Estimates for ideal, clean interfaces

ML-predicted r2SCAN+rVV10 gives fluorite-type PtIn2 (111) on a cementite-type Cr3C (010) substrate a work of separation of 3.31 J/m². ML-predicted r2SCAN+rVV10 predicts that P-3m1 PtSe2(0001) on P63mc ZnS(10-10) (remark: this method failed a lab check: work of separation) has a work of separation of 0.39 J/m². ML-predicted r2SCAN+rVV10 predicts that cubic PrB6 (111) on a hexagonal Be (0001) substrate has a work of separation of 2.18 J/m². ML-predicted r2SCAN+rVV10 gives orthorhombic LaFeO3 (100) on a rhombohedral RbLaO2 (10-14) substrate a work of separation of 0.79 J/m². ML-predicted r2SCAN+rVV10 gives orthorhombic Ru5Si3 (110) on a cubic ZrOS (110) substrate (remark: this method failed a lab check: work of separation) a work of separation of 2.01 J/m². ML-predicted r2SCAN+rVV10 predicts that B2 PrMg (110) on a tetragonal Ta2B (001) substrate has a work of separation of 2.89 J/m². ML-predicted r2SCAN+rVV10 predicts that Pm-3m Na3OCl(110) on P42/mnm MgF2(100) has a work of separation of 0.33 J/m². ML-predicted r2SCAN+rVV10 predicts that tetragonal TiAl (110) on a cubic CdS (110) substrate (remark: this method failed a lab check: work of separation) has a work of separation of 1.52 J/m². ML-predicted r2SCAN+rVV10 predicts that Pm-3m VTc(110) on Pmmn TaNi3(010) has a work of separation of 5.3 J/m². ML-predicted r2SCAN+rVV10 predicts that orthorhombic BiTi8O7 (010) on a hexagonal Zn (10-10) substrate has a work of separation of 1.31 J/m². ML-predicted r2SCAN+rVV10 gives Cmcm TiSi2(010) on I4/m Nb4N5(001) a work of separation of 2.79 J/m². ML-predicted r2SCAN+rVV10 gives D03 Fe3Si (111) on a monoclinic Pt6Si5 (001) substrate a work of separation of 3.94 J/m². ML-predicted r2SCAN+rVV10 gives P63mc MoN(11-20) on Fm-3m Ca(110) a work of separation of 2.09 J/m². ML-predicted r2SCAN+rVV10 predicts that rhombohedral Cs2O (0001) on a cubic GeTe (111) substrate has a work of separation of 0.45 J/m². ML-predicted r2SCAN+rVV10 predicts that hexagonal MoTe2 (0001) on a trigonal MgBe2N2 (0001) substrate has a work of separation of 0.32 J/m². ML-predicted r2SCAN+rVV10 gives orthorhombic Ag3AsS4 (010) on a tetragonal Bi2O2Se (101) substrate a work of separation of 0.44 J/m². ML-predicted r2SCAN+rVV10 predicts that Ibam V6Si5(110) on Pm-3m AuZn(110) has a work of separation of 2.69 J/m². ML-predicted r2SCAN+rVV10 gives Fd-3m LuRh2(110) on Pm-3m HoHg(110) a work of separation of 3.32 J/m². ML-predicted r2SCAN+rVV10 gives the C-terminated WC (0001) (tungsten carbide structure)/CuPd (110) interface (remark: this method has passed no lab check, and failed one on pairs that react) a work of separation of 4.38 J/m². ML-predicted r2SCAN+rVV10 predicts that R-3m SrZrN2(10-14) on I-42d CuGaSe2(101) has a work of separation of 0.82 J/m². ML-predicted r2SCAN+rVV10 gives Pm-3m SrHg(110) on R3m KNO3(11-20) (remark: this method failed a lab check: work of separation) a work of separation of 0.72 J/m². ML-predicted r2SCAN+rVV10 predicts that hexagonal AuSn (10-11) on a trigonal Zr5Te6 (11-20) substrate has a work of separation of 1.45 J/m². ML-predicted r2SCAN+rVV10 predicts that hexagonal Ho (0001) on an orthorhombic W2C (101) substrate has a work of separation of 4.2 J/m². ML-predicted r2SCAN+rVV10 gives tetragonal CuAl2 (110) on a hexagonal YGa2 (0001) substrate a work of separation of 2.48 J/m². ML-predicted r2SCAN+rVV10 predicts that monoclinic Ti8Se3 (20-1) on a cubic TaC (100) substrate has a work of separation of 3.53 J/m². ML-predicted r2SCAN+rVV10 gives P-6m2 TaN(10-11) on F-43m ZnS(100) (remark: this method failed a lab check: work of separation) a work of separation of 2.65 J/m². ML-predicted r2SCAN+rVV10 predicts that body-centered tetragonal In (110) on a cubic LaCd (110) substrate has a work of separation of 1.73 J/m². ML-predicted r2SCAN+rVV10 predicts that hexagonal Pd2Ge (11-21) on a trigonal BaSb2O6 (10-11) substrate (remark: this method failed a lab check: work of separation) has a work of separation of 1.17 J/m². ML-predicted r2SCAN+rVV10 gives Fm-3m ScN(100) on P63/mmc LiO(0001) a work of separation of 1.1 J/m². ML-predicted r2SCAN+rVV10 gives fcc Th (100) on a trigonal HfS2 (0001) substrate (remark: this method failed a lab check: work of separation) a work of separation of 1.65 J/m². ML-predicted r2SCAN+rVV10 gives hexagonal Ta2GaC (0001) on a C15 NdPt2 (100) substrate a work of separation of 4.15 J/m². ML-predicted r2SCAN+rVV10 gives cubic PdCu3 (110) on a fluorite CaF2 (111) substrate (remark: this method failed a lab check: work of separation) a work of separation of 0.51 J/m².